These calculated values have been blurred a little, so none is exact

Calculations on the Li_i–N_O complex in β-Ga2O3 (C2/m, No. 12) with approximate HSE06 hybrid DFT yield a pairing energy (positive means attraction) for N_O⁺ + Li_i⁺ ⇌ (N_O-Li_i)²⁺ of -0.37 eV.
Calculations on Mg on Zr's site next to N on O's site in monoclinic ZrO2 (P21/c) with approximate HSE06 hybrid DFT yield a pairing energy (positive means attraction) for EF at the CBM of -0.4 eV.
Calculations on the H_i–N_O complex in A-La2O3 with approximate HSE06 hybrid DFT (remark: the host may rearrange around N_O–H_i(+6); N_O–H_i(+6) may not be converged; the host may rearrange around N_O(+5); N_O(+5) may not be converged) yield a pairing energy (positive means attraction) for N_O⁵⁺ + H_i⁺ ⇌ (N_O-H_i)⁶⁺ of -0.38 eV.
Calculations on Ta on Sn's site next to interstitial H in rutile SnO2 (P42/mnm) with approximate HSE06 hybrid DFT yield a pairing energy (positive means attraction) for Ta_Sn⁺ + H_i⁺ ⇌ (Ta_Sn-H_i)²⁺ of 0.16 eV.